crystal, method, remark, tensile modulus [GPa]
non-crystalline W53Si21Se26, ML-r2SCAN+rVV10, a learned potential made the glass, 110
non-crystalline Si27C33N13H27 (mass density 1.626 g cm⁻³), ML-r2SCAN+rVV10, a learned potential made the glass, 71